Estimates for ideal, clean interfaces

| Crystal | Theory | Remark | Work of separation [J/m^2] |
|---|---|---|---|
| antiperovskite Ti<sub>3</sub>AlN(111) deposited on C15 YNi<sub>2</sub>(110) | estimated r2SCAN+rVV10 | - | 4.05 |
| tetragonal W<sub>2</sub>B(001) deposited on rhombohedral LiPb(10-11) | estimated r2SCAN+rVV10 | - | 2.55 |
| orthorhombic Pt<sub>2</sub>Ge<sub>3</sub>(201) deposited on bcc Li(110) | estimated r2SCAN+rVV10 | - | 2.27 |
| P21/m TaSe3(001) on P42/nmc HfO2(100) | estimated r2SCAN+rVV10 | this method failed a lab check: work of separation | 0.52 |
| cubic LaPb<sub>3</sub>(110) deposited on fcc Rh(111) | estimated r2SCAN+rVV10 | - | 2.86 |
| rock-salt InTe(100) deposited on tetragonal MgF<sub>2</sub>(101) | estimated r2SCAN+rVV10 | this method failed a lab check: work of separation | 0.43 |
| cubic LuPd(100) deposited on monoclinic NbTe<sub>2</sub>(10-1) | estimated r2SCAN+rVV10 | - | 1.9 |
| A15 Nb<sub>3</sub>Te(111) deposited on hexagonal NbSi<sub>2</sub>(0001) | estimated r2SCAN+rVV10 | - | 3.77 |
| P42/mnm MgH2(110) on Pnnm RuSb2(010) | estimated r2SCAN+rVV10 | - | 0.66 |
| VB(111) (CrB structure) covered by Ni(111) | estimated r2SCAN+rVV10 | this method has passed no lab check, and failed one on pairs that react | 5 |
| cubic TiNiSn(100) deposited on orthorhombic BiInO<sub>3</sub>(110) | estimated r2SCAN+rVV10 | - | 1.87 |
| hexagonal Pm(0001) deposited on hexagonal Al<sub>5</sub>C<sub>3</sub>N(0001) | estimated r2SCAN+rVV10 | this method failed a lab check: work of separation | 1.75 |
| cubic CaO(100) deposited on rhombohedral FeBO<sub>3</sub>(10-11) | estimated r2SCAN+rVV10 | - | 1.33 |
| bcc V(110) deposited on B2 HoMg(110) | estimated r2SCAN+rVV10 | - | 2.94 |
| Nb<sub>2</sub>O<sub>5</sub>(100) (B-type pentoxide structure) covered by Zr(0001) | estimated r2SCAN+rVV10 | this method failed a lab check: a work of adhesion's change between two substrates | 4.26 |
| Pm-3m LiTl(100) on Cmc21 SrBi2Ta2O9(100) | estimated r2SCAN+rVV10 | this method failed a lab check: work of separation | 1.72 |
| hexagonal WC(10-11) deposited on L12 CuAu<sub>3</sub>(111) | estimated r2SCAN+rVV10 | - | 3.22 |
| cubic CoSi<sub>2</sub>(110) deposited on cubic ThN(100) | estimated r2SCAN+rVV10 | - | 2.62 |
| 413 MAX phase AlTi<sub>4</sub>N<sub>3</sub>(0001) deposited on hexagonal LiO(0001) | estimated r2SCAN+rVV10 | this method failed a lab check: work of separation | 11.07 |
| cubic Xe(100) deposited on hexagonal CrSi<sub>2</sub>(10-10) | estimated r2SCAN+rVV10 | - | 0.31 |
| I-4 Cu2ZnSnSe4(100) on Pnma LaAsTe(001) | estimated r2SCAN+rVV10 | - | 1 |
| film of V(111) on Cs2PtCl6(100) | estimated r2SCAN+rVV10 | this method failed a lab check: work of separation | 0.62 |
| L12 VIr<sub>3</sub>(110) deposited on cubic TmMg(100) | estimated r2SCAN+rVV10 | - | 4.91 |
| perovskite Ti<sub>3</sub>AlC(110) deposited on L21 Co<sub>2</sub>FeAl(110) | estimated r2SCAN+rVV10 | - | 4.55 |
| rhombohedral Ti<sub>2</sub>O<sub>3</sub>(0001) deposited on rock-salt NdTe(100) | estimated r2SCAN+rVV10 | - | 1.58 |
| fcc Au(100) deposited on bcc Na(111) | estimated r2SCAN+rVV10 | - | 1.78 |
| B2 TiTc(100) deposited on defect chalcopyrite ZnAl<sub>2</sub>Te<sub>4</sub>(100) | estimated r2SCAN+rVV10 | this method failed a lab check: work of separation | 1.87 |
| I4/mmm In(101) on I41/amd YSi2(001) | estimated r2SCAN+rVV10 | - | 1.27 |
| tetragonal Fe<sub>2</sub>B(211) deposited on C15 YPt<sub>2</sub>(100) | estimated r2SCAN+rVV10 | - | 3.16 |
| TaN-ended TaN(11−21) (ε-TaN structure) covered by Pd(001) | estimated r2SCAN+rVV10 | this method has passed no lab check, and failed one on pairs that react | 3.78 |
| cubic Li<sub>2</sub>S(111) deposited on benitoite-type BaTiSi<sub>3</sub>O<sub>9</sub>(0001) | estimated r2SCAN+rVV10 | - | 0.72 |
| tetragonal NbP(001) deposited on cubic TiC(100) | estimated r2SCAN+rVV10 | - | 3.19 |